Estimated by a model fitted to DFT

NbPd3(101) deposited on Mo2C(010)
functional: ML-predicted r2SCAN+rVV10
ideal work of separation: 5.6 J/m^2

RbN3(001) deposited on BaO2(001)
functional: ML-predicted r2SCAN+rVV10
ideal work of separation: 0.36 J/m^2